Machine-learning estimates, not calculations

[surrogate r2SCAN+rVV10] cubic FeCo (110) deposited on rhombohedral nickel carbide (101̄4): W_sep = 4.33 J m-2
[surrogate r2SCAN+rVV10] fluorite-type praseodymium dihydride (110) deposited on MAX-phase Zr₂InN (0001): W_sep = 1.99 J m-2